VCo15BP15 in Cm by ML-r²SCAN => interband ε2 (3 eV) 12.7
TbNbGaRh in Amm2 by ML-r²SCAN => interband ε2 (3 eV) 15.6
SrAl4Cu3Ag17 in P222 by ML-r²SCAN => interband ε2 (3 eV) 6.10
Ca7La3Mg15Ni2 in I41/amd by ML-r²SCAN => interband ε2 (3 eV) 6.11
Th3U3In4Sb2Pd2Pt4 in P4mm by ML-r²SCAN => interband ε2 (3 eV) 13.8
CaCo4Ag in Cmmm by ML-r²SCAN => interband ε2 (3 eV) 11.2
MgCo4Bi11 in P2/m by ML-r²SCAN => interband ε2 (3 eV) 21.0
LaSc3Rh4 in P4/mmm by ML-r²SCAN => interband ε2 (3 eV) 10.4
Hf2NiPd in Cmcm by ML-r²SCAN => interband ε2 (3 eV) 12.5
Zr6PdZn in Pm-3 by ML-r²SCAN => interband ε2 (3 eV) 10.5
YMg8Ga4Ni2Au4 in P2_1/m by ML-r²SCAN => interband ε2 (3 eV) 13.0
LaZn12 in I4/mmm by ML-r²SCAN => interband ε2 (3 eV) 14.0
Sr2LaMgCu2Ag36 in P4/mmm by ML-r²SCAN => interband ε2 (3 eV) 2.89
C15 EuPd2 by ML-r²SCAN => interband ε2 (3 eV) 11.6
As8Bi3 in R-3m by ML-r2SCAN+rVV10 => interband ε2 (3 eV) 19.0
YGa2W3 in C2/c by ML-r²SCAN => interband ε2 (3 eV) 18.4
ScFe14In in P4/mmm by ML-r²SCAN => interband ε2 (3 eV) 14.6
Rh4ZrAl5 in P4/mmm by ML-r²SCAN => interband ε2 (3 eV) 11.0
Ca4LaSn2Ir6Rh2 in Pnma by ML-r²SCAN => interband ε2 (3 eV) 11.0
Pd4La3Cr4 in C2/m by ML-r²SCAN => interband ε2 (3 eV) 13.6
ordered ScSn0.75Ge0.25 in R-3m by ML-r²SCAN => interband ε2 (3 eV) 13.9
Sc2Pd2In in P4_2/mnm by ML-r²SCAN => interband ε2 (3 eV) 11.8
Cu8IrS8 in Fm-3m by ML-r²SCAN => interband ε2 (3 eV) 6.02
RbAl6TePt10Au3 in P-3m1 by ML-r²SCAN => interband ε2 (3 eV) 9.5